Estimated by a model fitted to DFT

According to estimated r2SCAN+rVV10, SrPd2(100) [Fd-3m] deposited on YIr2(110) [Fd-3m] has a separation work of 2.86 J/m^2.
According to estimated r2SCAN+rVV10, KNdS2(0001) [R-3m] deposited on Mg2Sn(111) [Fm-3m] has a separation work of 0.37 J/m^2.
According to estimated r2SCAN+rVV10, BaZnF4(010) [Cmc21] deposited on GeO2(100) [P42/mnm] has a separation work of 0.89 J/m^2.
According to estimated r2SCAN+rVV10, Nb2GaC(0001) [P63/mmc] deposited on ZrW2(111) [Fd-3m] has a separation work of 6.27 J/m^2.
According to estimated r2SCAN+rVV10, Fm-3m SrTe(100) on P42/mnm SnO2(101) has a separation work of 1.31 J/m^2.
According to estimated r2SCAN+rVV10, Tm(0001) [P63/mmc] deposited on BaMg2Sb2(10-11) [P-3m1] (remark: this method failed a lab check: work of separation) has a separation work of 1.29 J/m^2.
At the estimated r2SCAN+rVV10 level, Ag(111) [Fm-3m] deposited on KF(100) [Fm-3m] (remark: this method failed a lab check: work of separation) shows a separation work of 0.32 J/m^2.
At the estimated r2SCAN+rVV10 level, HfS2(0001) [P-3m1] deposited on YPtSb(110) [F-43m] shows a separation work of 0.77 J/m^2.
According to estimated r2SCAN+rVV10, Ge4As2Te7(0001) [R-3m] deposited on InSe(0001) [R3m] has a separation work of 0.28 J/m^2.
At the estimated r2SCAN+rVV10 level, TaN(100) [Fm-3m] deposited on TaRu(110) [P4/mmm] shows a separation work of 3.73 J/m^2.
According to estimated r2SCAN+rVV10, TaSe3(10-1) [P21/m] deposited on MnPS3(001) [C2/m] (remark: this method failed a lab check: work of separation) has a separation work of 0.2 J/m^2.
At the estimated r2SCAN+rVV10 level, HfGe2(001) [Cmcm] deposited on La3TaO7(100) [Cmcm] (remark: this method failed a lab check: work of separation) shows a separation work of 1.41 J/m^2.
According to estimated r2SCAN+rVV10, P4/nmm LaCuOSe(100) on Pm-3m ScF3(110) has a separation work of 0.75 J/m^2.
According to estimated r2SCAN+rVV10, BaSnO3(110) [Pm-3m] deposited on NaInSe2(01-12) [R-3m] has a separation work of 0.71 J/m^2.
At the estimated r2SCAN+rVV10 level, Ta(110) [Im-3m] deposited on CaMg2As2(0001) [P-3m1] (remark: this method failed a lab check: work of separation) shows a separation work of 1.62 J/m^2.
According to estimated r2SCAN+rVV10, MnPt(001) [P4/mmm] deposited on YSe(100) [Fm-3m] has a separation work of 2.46 J/m^2.
At the estimated r2SCAN+rVV10 level, Re(0001) on N-ended TaN(0001) (tungsten carbide structure) (remark: this method has passed no lab check, and failed one on pairs that react) shows an ideal work of separation (W_sep) of 4.56 J/m^2.
At the estimated r2SCAN+rVV10 level, AlNbO4(20-1) [C2/m] deposited on RbI(100) [Fm-3m] shows a separation work of 0.23 J/m^2.
At the estimated r2SCAN+rVV10 level, CoSn(0001) [P6/mmm] deposited on SnTe(111) [Fm-3m] (remark: this method failed a lab check: work of separation) shows a separation work of 1.3 J/m^2.
At the estimated r2SCAN+rVV10 level, Co2B(101) [I4/mcm] deposited on LuMg(100) [Pm-3m] shows a separation work of 3.71 J/m^2.
At the estimated r2SCAN+rVV10 level, Dy(10-10) [P63/mmc] deposited on TbAs(100) [Fm-3m] shows a separation work of 1.8 J/m^2.
According to estimated r2SCAN+rVV10, TlInTe2(110) [I4/mcm] deposited on CaO(100) [Fm-3m] has a separation work of 0.41 J/m^2.
According to estimated r2SCAN+rVV10, Cr3C(001) [Pnma] deposited on CsN3(100) [I4/mcm] (remark: this method failed a lab check: work of separation) has a separation work of 1.18 J/m^2.
According to estimated r2SCAN+rVV10, P42/mnm IrO2(110) on P4/nmm PaAs2(001) has a separation work of 2.93 J/m^2.
At the estimated r2SCAN+rVV10 level, Mg2SiO4(100) [Pnma] deposited on Sm2O2S(01-11) [P-3m1] shows a separation work of 1.02 J/m^2.
According to estimated r2SCAN+rVV10, Pd3Sn(111) [Pm-3m] deposited on ThNi2(0001) [P6/mmm] has a separation work of 3.3 J/m^2.
According to estimated r2SCAN+rVV10, P6/mmm CoSn(10-10) on Fm-3m CoSi2(111) has a separation work of 2.73 J/m^2.
According to estimated r2SCAN+rVV10, Sb2S3(101) [Pnma] deposited on La3TaO7(001) [Cmcm] has a separation work of 0.6 J/m^2.
At the estimated r2SCAN+rVV10 level, BaPd(010) [Cmcm] deposited on ZrH2(101) [I4/mmm] shows a separation work of 0.81 J/m^2.
At the estimated r2SCAN+rVV10 level, MnTiO3(10-14) [R-3] deposited on CuBSe2(101) [I-42d] shows a separation work of 0.72 J/m^2.
According to estimated r2SCAN+rVV10, Pa(101) [I4/mmm] deposited on Gd2BiO2(103) [I4/mmm] has a separation work of 3.16 J/m^2.
At the estimated r2SCAN+rVV10 level, Sc2C(0001) [P-3m1] deposited on Na(111) [Im-3m] shows a separation work of 1.06 J/m^2.